Estimated by a model fitted to DFT

Q: What does surrogate r²SCAN+rVV10 give for Pm-3m ScAl3(100) on P-1 HfZrO4(101) [baddeleyite (-101)] (remark: this method failed a lab check: work of separation)?
A: The work of separation is 1.5 J/m².

Task: estimate the surrogate r²SCAN+rVV10 result for a cubic HfN (100)/fergusonite GdNbO4 (110) stack (remark: this method failed a lab check: work of separation).
Answer: work of separation 1.62 J/m²

Q: What does surrogate r²SCAN+rVV10 give for a tetragonal Nb5Ge3 (101)/hexagonal WSe2 (0001) stack (remark: this method failed a lab check: work of separation)?
A: The work of separation is 0.88 J/m².

Task: estimate the surrogate r²SCAN+rVV10 result for a cubic ScS (100)/cubic MgAu (110) stack.
Answer: work of separation 1.03 J/m²

Q: What does surrogate r²SCAN+rVV10 give for an orthorhombic V2B3 (111)/trigonal SrMg2As2 (0001) stack (remark: this method failed a lab check: work of separation)?
A: The work of separation is 1.47 J/m².

Task: estimate the surrogate r²SCAN+rVV10 result for a hexagonal MnBi (10-10)/tetragonal Ba2ZnN2 (110) stack (remark: this method failed a lab check: work of separation).
Answer: work of separation 0.8 J/m²

Task: estimate the surrogate r²SCAN+rVV10 result for Bi (0001) in contact with rock salt-type HfC (110) (remark: this method has passed no lab check, and failed one on pairs that react).
Answer: work of separation 1.79 J/m²

Task: estimate the surrogate r²SCAN+rVV10 result for a tetragonal CdSnAs2 (110)/tetragonal GeO2 (100) stack.
Answer: work of separation 0.53 J/m²

Task: estimate the surrogate r²SCAN+rVV10 result for a delafossite PtCoO2 (01-12)/orthorhombic KCuO2 (110) stack (remark: this method failed a lab check: work of separation).
Answer: work of separation 0.89 J/m²

Q: What does surrogate r²SCAN+rVV10 give for a cubic Pd3Sn (110)/fcc Cu (100) stack?
A: The work of separation is 3.14 J/m².

Q: What does surrogate r²SCAN+rVV10 give for a 6H SiC (0001)B/rhombohedral RbSmO2 (0001) stack?
A: The work of separation is 0.76 J/m².

Task: estimate the surrogate r²SCAN+rVV10 result for a bcc Cs (100)/rhombohedral RbNdS2 (10-14) stack (remark: this method failed a lab check: work of separation).
Answer: work of separation 0.29 J/m²

Q: What does surrogate r²SCAN+rVV10 give for a loellingite FeAs2 (010)/ferroelectric orthorhombic ZrO2 (110) stack?
A: The work of separation is 0.96 J/m².

Task: estimate the surrogate r²SCAN+rVV10 result for a L12 VIr3 (100)/cubic Cu3TaSe4 (110) stack (remark: this method failed a lab check: work of separation).
Answer: work of separation 2.73 J/m²

Q: What does surrogate r²SCAN+rVV10 give for P-3m1 ZrTe2(0001) on Pnnm Ti2Se(010)?
A: The work of separation is 1.22 J/m².

Q: What does surrogate r²SCAN+rVV10 give for a trigonal ThCu2P2 (0001)/rhombohedral NiBr2 (0001) stack?
A: The work of separation is 0.37 J/m².